Formula & Space group & Case & Method & Remark & Result \\
\hline
junction between In$_{0.3125}$Ga$_{0.6875}$As and In$_{0.4375}$Al$_{0.5}$Ga$_{0.0625}$As$_{0.75}$Sb$_{0.25}$, pseudomorphic on InAs(001) & - & - & ML-HSE06+SOC & this method failed a lab check & electron barrier from the first layer into the second 0.60 eV \\
NaI(110) [Fm-3m]/SnO$_{2}$(100) [P4$_{2}$/mnm] interface, coincidence cell 2 & - & - & ML-r²SCAN+rVV10 with HSE06 band edges & - & valence offset (film less substrate) 1.88 eV \\
RhSc (100) & #221 & - & ML-r²SCAN & - & work function 3.48 eV \\
PbMo$_{2}$O$_{4}$ & #57 & oxygen vacancy defect (VO), in the growth that favours it most & ML-r²SCAN with HSE06 band edges & further charges may be stable & formation energy with Fermi level in mid gap 1.55 eV \\
Nb3Ga2Mn7 & R-3m & - & ML-r²SCAN & - & energy of formation -0.10 eV/atom \\
Ga(010) on KTaO3(110) (cubic perovskite structure) & - & - & ML-r²SCAN+rVV10 & this method failed a lab check & work of separation 0.88 J/m² \\
CdSe(100) [F-43m]/Ag$_{2}$SO$_{4}$(011) [Fddd] interface & - & - & ML-r²SCAN+rVV10 with HSE06 band edges & - & valence offset (film less substrate) 0.83 eV \\
YF9Sn4 & Pbcm & - & ML-r²SCAN & - & shear modulus 12.7 GPa \\
RbZn2(HPO4)(PO4) & P-1 & Cl on O's site & ML-HSE & further charges may be stable & transition level above valence band (+1/0) 3.91 eV \\
non-crystalline arsenic-antimony-selenium (36 at.% As, 26 at.% Sb and 38 at.% Se) & - & - & ML-r²SCAN with HSE06's shift & a learned potential made the glass; this method failed a lab check & estimated Tauc gap 0.96 eV \\
Ti(0001) deposited on MoB(112) & - & - & ML-r²SCAN+rVV10 & this method failed a lab check & work of separation 5.15 J/m² \\
Li$_{2}$LuCu$_{2}$Te$_{4}$ & #166 & - & ML-r²SCAN+D4 & - & estimated band gap 0.00 eV \\